Machine-learning estimates, not calculations

formula; case; functional; result
4H-SiC; F_Si bound to a nearest-neighbour Si vacancy with charge -2; estimated r2SCAN; hopping barrier for long-range diffusion 4.46 eV
ZrO2; vacancy-mediated I_O (V_O partner) in charge state -1, tetragonal; ML-r2SCAN; migration barrier 3.3 eV